Compound	Space group	Method	Remark	Highest-frequency Γ mode without LO–TO splitting [1/cm]
Nb3MnSb2	P21/m	ML-r2SCAN	without LO-TO splitting	266
PdGeS$_{3}$	C2/m	ML-r2SCAN+rVV10	without LO-TO splitting	435
PTeBr	R3m	ML-HSE06+D3	without LO-TO splitting	363
Sr3V2Fe3BiO3	Cc	ML-r2SCAN+U	without LO-TO splitting	570
MgZn$_{2}$O$_{3}$	P-3m1	ML-r2SCAN+U	without LO-TO splitting	570
RbAgNb4Se2S20	P1	ML-HSEsol	without LO-TO splitting	552
Gd$_{2}$NiGeO$_{6}$	R3	ML-r2SCAN+U	without LO-TO splitting	683
Cu$_{2}$Pt$_{3}$O$_{8}$	P2$_{1}$/c	ML-r2SCAN	without LO-TO splitting	672
ZnTiO$_{4}$	P-1	ML-r2SCAN	without LO-TO splitting	1023
FeCrS3	P21/c	ML-r2SCAN+rVV10	without LO-TO splitting	394
AlGaP$_{2}$	P3	ML-r2SCAN	without LO-TO splitting	439
La$_{4}$MgMo$_{2}$O$_{12}$	P-1	ML-r2SCAN+U	without LO-TO splitting	765
Ba$_{2}$SrBi$_{2}$	P-3m1	ML-r2SCAN+rVV10	without LO-TO splitting	110
BaSr$_{2}$Nd$_{4}$O$_{9}$	R3	ML-HSE06	without LO-TO splitting	570
Ba$_{3}$ZnNb$_{32}$O$_{56}$	P1	ML-r2SCAN	without LO-TO splitting	752
BaCu2As2	I4/mmm	ML-r2SCAN	without LO-TO splitting	199
CoHfF$_{6}$	R-3	ML-r2SCAN+U	without LO-TO splitting	649
NiZrTeO$_{6}$	P-31c	ML-r2SCAN+U	without LO-TO splitting	720
MnHf(GdO$_{3}$)$_{2}$	R-3	ML-r2SCAN+U	without LO-TO splitting	677
Sr$_{2}$In$_{7}$	P-3m1	ML-r2SCAN	without LO-TO splitting	152
ZrGeTeSe3	Pnma	ML-r2SCAN+rVV10	without LO-TO splitting	281
Mn$_{2}$SnTe$_{2}$P$_{2}$	P-3m1	ML-r2SCAN+rVV10	without LO-TO splitting	340
Ca2Cu2HfSe5	C2/m	ML-r2SCAN	without LO-TO splitting	232
Nb$_{4}$ScS$_{8}$	P6$_{3}$/mmc	ML-r2SCAN	without LO-TO splitting	415
silver aluminum telluride	Ibam	ML-r2SCAN+rVV10	without LO-TO splitting	347
NH$_{4}$(HF)$_{3}$F	R3c	ML-r2SCAN+rVV10	without LO-TO splitting	3365
CaCuScSe$_{3}$	Cmcm	ML-r2SCAN	without LO-TO splitting	252
Gd2HfZrN2O4	Pnma	ML-r2SCANh	without LO-TO splitting	805
Ca$_{2}$Zr$_{7}$O$_{16}$	R-3	ML-HSE06	without LO-TO splitting	784
Li$_{8}$Tl$_{4}$O$_{11}$	P1	ML-r2SCAN+U+rVV10	without LO-TO splitting	658
Ca$_{2}$La$_{2}$NiTi$_{3}$O$_{12}$	P1	ML-r2SCAN	without LO-TO splitting	793
RbNdMo2O8	C2/m	ML-HSE06	without LO-TO splitting	971